Estimated by a model fitted to DFT

According to estimated r2SCAN+rVV10, a film of TiSi2(010) [Cmcm] on cubic PmPo(100) has an ideal work of separation of 1.76 J/m2.
At the estimated r2SCAN+rVV10 level, Ba(110) on a FeB-structured TiSi(110) substrate (remark: this method has passed no lab check, and failed one on pairs that react) shows an ideal work of separation of 1.64 J/m2.
According to estimated r2SCAN+rVV10, Ca(111) on an orthorhombic perovskite-structured LaGaO3(100) substrate (remark: this method failed a lab check: a work of adhesion's change between two substrates) has an ideal work of separation of 2.01 J/m2.
At the estimated r2SCAN+rVV10 level, a film of tetragonal Zr3Te(110) on rhombohedral NaHoS2(10-14) (remark: this method failed a lab check: work of separation) shows an ideal work of separation of 1.68 J/m2.
At the estimated r2SCAN+rVV10 level, a film of monoclinic Nb6C5(110) on orthorhombic Bi2GeO5(100) (remark: this method failed a lab check: work of separation) shows an ideal work of separation of 2.57 J/m2.
At the estimated r2SCAN+rVV10 level, a film of hcp Er(0001) on anti-ThCr2Si2-type La2BiO2(103) shows an ideal work of separation of 2 J/m2.
According to estimated r2SCAN+rVV10, a film of tetragonal TiGa3(001) on orthorhombic SrCO3(101) (remark: this method failed a lab check: work of separation) has an ideal work of separation of 0.68 J/m2.
At the estimated r2SCAN+rVV10 level, a film of orthorhombic Y3Ge4(001) on bcc W(110) shows an ideal work of separation of 3.34 J/m2.
At the estimated r2SCAN+rVV10 level, a film of tetragonal TaAs(001) on cubic HfC(100) shows an ideal work of separation of 2.77 J/m2.
At the estimated r2SCAN+rVV10 level, a film of B20 PdGa(111) on cubic NiAl(111) shows an ideal work of separation of 4.04 J/m2.
According to estimated r2SCAN+rVV10, Pt3Sn(111) on B-ended MgB2(10−14) (aluminium diboride structure) (remark: this method has passed no lab check, and failed one on pairs that react) has an ideal work of separation of 2.98 J/m2.
According to estimated r2SCAN+rVV10, a film of monoclinic MoO2(10-1) on rhombohedral As(0001) has an ideal work of separation of 0.45 J/m2.
At the estimated r2SCAN+rVV10 level, P63/mmc Co(10-10) on Fm-3m Cu(100) shows an ideal work of separation of 3.63 J/m2.
According to estimated r2SCAN+rVV10, Cmcm NiB(010) on R-3m CaCN2(01-12) (remark: this method failed a lab check: work of separation) has an ideal work of separation of 0.76 J/m2.
At the estimated r2SCAN+rVV10 level, Fm-3m LaMg3(111) on P63/mmc Ru(10-11) shows an ideal work of separation of 3.37 J/m2.
At the estimated r2SCAN+rVV10 level, Fdd2 PtF4(010) on P-4m2 HgCdTe2(001) [zincblende (100)] shows an ideal work of separation of 0.51 J/m2.
At the estimated r2SCAN+rVV10 level, a film of cubic LaNi2(110) on hexagonal Ti(10-11) shows an ideal work of separation of 3.56 J/m2.
At the estimated r2SCAN+rVV10 level, a film of tetragonal TiAl3(112) on rhombohedral BaSnF6(10-10) (remark: this method failed a lab check: work of separation) shows an ideal work of separation of 1.2 J/m2.
According to estimated r2SCAN+rVV10, CuZn(110) on a rutile-structured ZnF2(110) substrate (remark: this method failed a lab check: a work of adhesion's change between two substrates) has an ideal work of separation of 0.6 J/m2.
At the estimated r2SCAN+rVV10 level, a film of tetragonal TaMoN(001) on WC-type MoP(10-10) shows an ideal work of separation of 1.89 J/m2.
According to estimated r2SCAN+rVV10, a film of hexagonal LaCu2(0001) on B2 TbMg(100) has an ideal work of separation of 2.51 J/m2.
According to estimated r2SCAN+rVV10, Pnma YScO3(110) on Cmc21 Mg2PN3(100) has an ideal work of separation of 1.89 J/m2.
At the estimated r2SCAN+rVV10 level, a film of cubic ScPt3(110) on orthorhombic AuSn4(110) shows an ideal work of separation of 3.11 J/m2.
According to estimated r2SCAN+rVV10, a film of monoclinic Pd7Se2(10-1) on hexagonal Nb2GaC(0001) has an ideal work of separation of 4.54 J/m2.